Rough figures, taken from calculations and perturbed at random.

Next is I-42m Cu2CdGeSe4(103) on R-3m Ba3P2O8(01-15), where approximate r²SCAN+rVV10 with HSE06 band edges puts the valence offset (film less substrate) at 3.5 eV.
If approximate r²SCAN is used for a Si–Ca defect pair (Si_Al–Ca_Al) in sapphire (Al2O3) (remark: some electrons of Ca_Al–Si_Al(-4) may be the host's own; the host may rearrange around Ca_Al–Si_Al(-4)), the resulting transition level above valence band (-2/-4) is 7.0 eV.
Based on approximate HSE06, the binding energy (positive if they attract) (between neutral defects) for a vacancy–Sn defect pair (V_O–Sn_In) in ZnGaInO4 (P2/m, an ordered alloy) is estimated at 0.32 eV.
Approximate HSE06 transition level below conduction band (+1/-1) for a Zn–Ca defect pair (Zn_Ga–Ca_Ga) in wurtzite GaN (remark: the host may rearrange around Ca_Ga–Zn_Ga(+1)): 2.6 eV.
If approximate r²SCAN is used for Cr_i diffusion in zinc-blende ZnTe (singly positive, unpaired electrons: 5), the resulting migration barrier (in all three dimensions) is about 0.24 eV.
For the energy relative to the main interface site (in place of Si, in the second atomic layer of Si) of phosphorus substituted for germanium or silicon at the interface of Ge grown on Si(111) (1.95×10¹⁴ per cm²), approximate HSE06 yields 0.0 eV.
What does approximate HSE06 give for the transition level below conduction band (+1/0) of a Ca–C defect pair (Ca_Ga–C_Ga) in wurtzite GaN (P63mc)? 2.6 eV.
What does approximate HSE06 give for the binding energy (positive if they attract) (between neutral defects) of Si on Sc's site next to interstitial H in cubic Sc2O3 (Ia-3)? about 3.3 eV.
